Compound & Symmetry & System & Functional & Remark & Result \\
\hline
SrAg4In6 & P-6m2 & - & ML-DFT-r2SCAN & - & plasma frequency 4.88 eV \\
body-centered cubic Nb (111)/hexagonal SrIn$_2$P$_2$ (0001) Schottky contact & - & - & ML-r2SCAN+rVV10 with HSE06 band edges & this method failed a lab check & electron barrier 0.77 eV \\
monoclinic Zn$_2$MgNa$_2$Sb$_2$Cl$_{18}$ & C2/m & - & ML-r2SCAN+rVV10 & without LO-TO splitting & top optical phonon 373 cm⁻¹ \\
Y5Zr8Mn2N10 & P-4m2 & (001) surface & an ML model of the study of adsorption in HSE06 (starting from r2SCAN's structures) & - & adsorption energy of OH by HSE06 -1.57 eV \\
amorphous Si–La–Ta–O (12.9 at.% Si, 12.2 at.% La, 8.8 at.% Ta and 66.1 at.% O) & - & - & ML-DFT-r2SCAN & a learned potential made the glass & estimated gap with tail states 4.18 eV \\
MoP in contact with ZnO (0001) & - & - & ML-DFT-r2SCAN & - & interface energy 0.93 J/m² \\
Fm-3m Pd(111) on P4/nmm LaOF(101), fit 3 & - & - & ML-r2SCAN+rVV10 & this method failed a lab check & work of separation 1.06 J/m² \\
La2Al13Ag12RuAu3 & P-4m2 & - & ML-DFT-r2SCAN & - & plasma frequency 4.38 eV \\
monolayer SnS2 on NbN(100) & - & - & ML-r2SCAN+rVV10 & - & unrelaxed work of separation 2.91 J/m² \\
ZnMnIn2O6 & R3 & - & ML-DFT-r2SCAN & - & shear modulus 67 GPa \\
monoclinic SbIrSiP$_7$ & P2$_1$ & (100)-oriented surface & ML-DFT-r2SCAN & - & surface energy 0.75 J/m² \\
orthorhombic AlMo$_3$B$_4$ & Pmmm & - & ML-DFT-r2SCAN & - & bulk modulus 275 GPa \\
tetragonal TcRb$_4$FrBr$_4$Cl$_5$ & I4mm & - & ML-r2SCAN+rVV10 & - & estimated band gap 2.10 eV \\
amorphous Zr42Cu36Cr15H7 at 2.463 g/cm³ & - & - & ML-r2SCAN+rVV10 & a learned potential made the glass & Young's modulus 102 GPa \\
amorphous Si–Al–P–O (18.2 at.% Si, 13.3 at.% Al, 3.5 at.% P and 65 at.% O) & - & - & ML-DFT-r2SCAN & a learned potential made the glass & static dielectric constant 4.82 \\
SrCa2Sn3Te3O18 & Pmm2 & - & ML-DFT-r2SCAN & - & estimated band gap 2.01 eV \\
TaRh$_3$ in contact with CdSe (0001) & - & - & ML-r2SCAN with HSE06 band edges & this method failed a lab check & electron barrier -0.24 eV \\
tetragonal Mo$_3$ZnSc$_3$Ca$_2$ & I4/mmm & - & ML-DFT-PBEsol & - & shear modulus 27.5 GPa \\
C30H24CoW4O8 & P-1 & - & ML-r2SCAN+rVV10 & - & energy of formation -0.24 eV per atom \\
BaCu9Zn4 & I4/mcm & - & ML-DFT-r2SCAN & - & bulk modulus 103 GPa \\
Zr2CoAs & P21/m & (10-1) surface & an ML model of the study of adsorption in HSE06+D4 (starting from r2SCAN's structures) & - & adsorption energy of HCOO by HSE06+D4 -3.42 eV \\
hexagonal ZrPtMg$_2$ & P6$_3$/mmc & - & ML-DFT-r2SCAN & without LO-TO splitting & top optical phonon 297 cm⁻¹ \\
film of B$_2$O$_3$ on GaSb & - & - & ML-r2SCAN with hybrid band edges & a learned potential made the glass; this method failed a lab check & electron barrier 4.27 eV \\
Bi4In9Ga3S24 & Pm & - & ML-r2SCAN+rVV10 & - & estimated band gap 1.99 eV \\
Sc in Cu at 650 K & - & - & ML-DFT-r2SCAN & - & free energy of segregation to grain boundaries -0.81 eV \\
cubic zinc telluride & - & nickel replacing zinc, growth conditions giving the lowest defect formation energy & ML-r2SCAN+rVV10 with HSE06 band edges & further charges may be stable & formation energy with Fermi level in mid gap 0.56 eV \\
monolayer InSe on TaC(100) & - & - & ML-r2SCAN+rVV10 with HSE06 band edges & this method failed a lab check & electron barrier -0.01 eV \\
triclinic B$_2$SnO$_5$ & P-1 & oxygen interstitial & an ML model of the study of a defect (r2SCAN, against HSE06's band edges) & further charges may be stable & defect's formation energy in mid-gap, under the growth that favours it 3.06 eV \\
interface of In$_{0.25}$Al$_{0.125}$Ga$_{0.625}$N with Cd$_{0.25}$Zn$_{0.75}$O on ZnO(10−10) & - & - & ML-HSE06+SOC & this method failed a lab check & electron barrier from the first layer into the second -0.39 eV \\
trigonal MgI$_2$ (0001) on top of trigonal La$_2$O$_3$ (0001) & - & - & ML-r2SCAN+rVV10 with HSE06 band edges & - & valence offset (film less substrate) -0.56 eV \\
V$_3$Hf on a ZrO$_2$ substrate, interfacial oxygen 2 nm⁻² & - & - & ML-DFT-r2SCAN & a learned potential made the glass; this method failed a lab check & effective work function 3.68 eV \\
NbPt$_2$ in contact with Ge (111) & - & - & ML-r2SCAN with HSE06 band edges & this method failed a lab check & electron barrier 0.66 eV \\